Estimates from a network trained on simulations (not calculations):

Calculations on the Cs$_{2}$HgSb (100) surface (Cmcm, #63) with ML-r²SCAN+rVV10 yield an ionization energy of 1.7 eV. Calculations on the (01-12) surface of Y2(SO4)3 (R-3c) with ML-DFT-r2SCAN yield an ionization energy of 7.8 eV. Calculations on the NaYSe$_{2}$ (10$\bar{1}$4) surface (R$\bar{3}$m, #166) with ML-DFT-r2SCAN yield an ionization energy of 5.3 eV. With ML-r²SCAN+rVV10, we obtain for the LiHgI$_{3}$ (010) surface (Cmc2$_{1}$, #36) an ionization energy of 6.6 eV. With ML-DFT-r2SCAN, we obtain for the Ti$_{15}$Sn$_{4}$OsO$_{40}$ (1$\bar{1}$0) surface (P$\bar{1}$, #2) an ionization energy of 5.9 eV. Calculations on the Sn$_{4}$TeSe$_{3}$ (100) surface (P2$_{1}$3, #198) with ML-r²SCAN+rVV10 yield an ionization energy of 4.9 eV. Calculations on the BaLaScZrO$_{6}$ (010) surface (P2$_{1}$/c, #14) with ML-DFT-r2SCAN yield an ionization energy of 5.5 eV. Calculations on the Tl$_{2}$Mo$_{3}$Te$_{4}$ (001) surface (P$\bar{1}$, #2) with ML-DFT-r2SCAN yield an ionization energy of 4.0 eV. Calculations on the GeSiO$_{4}$ (010) surface (Cmmm, #65) with ML-DFT-r2SCAN yield an ionization energy of 8.1 eV. With ML-DFT-r2SCAN, we obtain for the (130) surface of Lu$_{2}$O$_{2}$(CO$_{3}$) (Cmcm, #63) an ionization energy of 6.2 eV. With ML-DFT-r2SCAN, we obtain for the (001) surface of Tl2Cu2SnS4 (Ibam) an ionization energy of 3.8 eV. With ML-DFT-r2SCAN, we obtain for the (100) surface of LiTlSrO3 (P21/m) an ionization energy of 5.1 eV.